{"formula": "glassy As26Ga23Ge5Se46", "xc": "an ML model of a learned potential", "mass density [g/cm^3]": 4.58}
{"formula": "SrMoO4", "sg": "I41/a", "case": "(112) surface, from the bulk band edges", "xc": "ML-HSE06", "E_vac − E_VBM [eV]": 8.38}
{"formula": "YIn2BiB2O2", "sg": "R3m", "xc": "ML-PBEsol", "bulk resistivity at room temperature [uOhm cm]": 21.3}
{"formula": "Hf3NPd", "sg": "Cmcm", "case": "(110) surface plane", "xc": "ML-r²SCAN", "work function φ [eV]": 3.64}
{"formula": "Ir3Rh5", "sg": "Cmmm", "case": "neutral Ir-site vacancy (V_Ir), Ir-rich chemical potentials", "xc": "ML-r²SCAN", "defect formation energy [eV]": 1.70}
{"formula": "NNb4P3", "sg": "P-6m2", "xc": "ML-r²SCAN+rVV10", "estimated E_gap [eV]": 0.00}
{"formula": "film of AuCu on CdTe(110)", "xc": "ML-r²SCAN with HSE06 band edges", "remark": "this method failed a lab check", "electron barrier height [eV]": 0.27}
{"formula": "glassy Ti0.63B0.37O1.815", "xc": "ML-r²SCAN with HSE06's shift", "remark": "a learned potential made the glass; this method failed a lab check", "estimated Tauc bandgap Eg [eV]": 4.14}